Rough figures, taken from calculations and perturbed at random.

Note that the approximate r2SCAN migration energy (Em) for three-dimensional transport for migration of the Be interstitial in bixbyite Sc2O3 (Ia-3, No. 206, doubly positive) is 1.74 eV.
For migration of the Cl interstitial in zinc blende ZnS (F-43m, No. 216, singly negative), the migration energy (Em) for three-dimensional transport at the approximate r2SCAN level of theory is about 0.71 eV.
Approximate HSE06 binding energy of the complex (energy cost of separating the pair) for neutral defects for the C–Ga complex (CSi–GaSi) in alpha-quartz SiO2: 1.11 eV.
Going by approximate r2SCAN, the triple acceptor level (3-/2-) above Ev for C on N's site next to a vacancy of N in β-Si3N4 (P63/m) should be 4.89 eV.
According to approximate dielectric-dependent hybrid + spin-orbit coupling, the conduction-band edge of Sr0.5Pb0.5ZrO3 above that of Ba0.5Pb0.5Hf0.25Sn0.75O3 for the Ba0.5Pb0.5Hf0.25Sn0.75O3/Sr0.5Pb0.5ZrO3 heterojunction grown on Ba0.5Pb0.5Hf0.25Sn0.75O3(001) (remark: this method failed a lab check: barrier for electrons) equals 0.8 eV.
For migration of the Zn interstitial in monoclinic ZrO2 (P21/c, No. 14, doubly positive), the approximate r2SCAN Em in the (1 0 0) plane is 1.99 eV.
The predicted conduction-band edge of MoSeS above that of ZrSeS for a MoSeS/ZrSeS van der Waals heterostructure, using approximate r2SCAN+rVV10 with HSE06 band edges, is 0.93 eV.
In the case of Ge (111) contacted by Pd5In3 (remark: this method failed its lab check), the φBp from approximate r2SCAN with HSE06 band edges is 0.30 eV.
Note that the approximate r2SCAN+rVV10 work of separation per unit area for R-3 CaPtF6(01-12) on Cmcm DyCl3(021) is 0.1 J/m2.
Applied to B in place of Al or Ga at the interface of AlAs on GaAs(001) (1.56×10¹⁴ per cm²), approximate r2SCAN gives the bulk-to-interface segregation energy ΔE_seg (GaAs bulk reference) as 0.03 eV.
